crystal  symmetry  case  theory  remark  result
SiAs4Se8  F-43m  P on Si's site, in the growth that favours it most  ML-r2SCAN+rVV10 with HSE06 band edges  further charges may be stable  formation energy with Fermi level at valence band top (charge 0) 0.49 eV
monoclinic Zn3Rb2O4  C2/c, No. 15  -  ML-r2SCAN shifted to the HSE06 gap  -  onset of direct absorption at 1 per μm 3.21 eV
tetragonal Ga2PtIrCo2Mn2  P-4m2, No. 115  -  ML-r²SCAN  -  mean sound speed 2.89 km/s
orthorhombic IrNi5Cr2  Pbam, No. 55  -  ML-r²SCAN  -  lowest plasma frequency 3.46 eV
Mn3Re2O10  R-3  -  ML-r²SCAN  -  vibrational free energy (298 K) 33 meV/atom
rhombohedral MoCe4O10  R-3m, No. 166  -  ML-r2SCAN+U shifted to the HSE06 gap  -  refractive index at 589 nm (along c) 2.86
orthorhombic V2LiK3O7  C222_1, No. 20  -  ML-r2SCAN shifted to the HSE06 gap  -  predicted onset above band gap 0.049 eV
Y5C2Pt  I4/mcm  -  ML-r²SCAN  -  elastic constant (C44) 30.7 GPa
P42/mnm MoO2(101) on C2221 Y3TaO7(110)  -  -  ML-r2SCAN+rVV10 with HSE06 band edges  this method failed a lab check  hole barrier 3.53 eV
triclinic Ag2MgGeTe3Se  P1, No. 1  -  ML-r2SCAN+rVV10  -  elastic constant (C33) 55 GPa
orthorhombic BaSbF5(010) surface  Pbcm, No. 57  -  ML-r²SCAN  -  predicted gap at face 5.16 eV
CaOsGa2  Pnma  -  ML-r²SCAN  -  states at Fermi level with spin-orbit coupling 0.399 per eV per atom
orthorhombic NdGeSn  Imma, No. 74  -  ML-r²SCAN  -  highest plasma frequency 4.78 eV
orthorhombic Ni9Cu4CdCr3Sc7  Cmmm, No. 65  -  ML-r²SCAN  -  highest plasma frequency 3.03 eV
orthorhombic Al3Zr3V2  Immm, No. 71  -  ML-r²SCAN  -  Poisson ratio 0.315
monoclinic VAl3O6  C2/c, No. 15  -  ML-r2SCAN+U  -  predicted least direct gap slope with log volume 0.45 eV
Ba3Ni4Ga2  C2/m  -  ML-r²SCAN  -  highest phonon frequency 243 cm-1
monoclinic Bi2CuCa2BaO9  Pm, No. 6  -  ML-r2SCAN+U  -  formation energy with spin-orbit coupling -1.84 eV/atom
triclinic In3Na3K6Br8Cl4  P-1, No. 2  -  ML-r2SCAN+rVV10  -  electron mass (along c) 1.18 m_e
rhombohedral Sc6BiS3  R-3m, No. 166  -  ML-r²SCAN  -  reflectance (650 nm) 50.0 %
tetragonal Co9TaAg2  P4/mmm, No. 123  -  ML-r²SCAN  -  density 10.4 g/cm³
orthorhombic Pd4Ba3Sb4  Immm, No. 71  -  ML-r²SCAN  -  reflectance (450 nm) 32.3 %
Sr4MgZn3  Pmm2  -  ML-r²SCAN  -  wavelength (dip in reflectance) 460 nm
tetragonal Au2MgF8  P4/mcc, No. 124  at T = 300 K  ML-r²SCAN  -  frequency below which heat is carried (50%) 36.4 cm-1